Estimates from a network trained on simulations for materials that may not exist (not first-principles results).

two-layer VC<sub>4</sub>O<sub>4</sub>Br(H<sub>2</sub>O)<sub>2</sub> slab; ML-r2SCAN+rVV10 (remark: this method failed a lab check); interfacial work of separation 0.324 J m-2
two-layer SiH slab; ML-r2SCAN+rVV10 (remark: this method failed a lab check); interfacial work of separation 0.155 J m-2
two-layer NaAuI<sub>4</sub> slab; ML-r2SCAN+rVV10 (remark: this method failed a lab check); interfacial work of separation 0.240 J m-2
bilayer chromium; ML-r2SCAN+rVV10 (remark: this method failed a lab check); interfacial work of separation 0.403 J m-2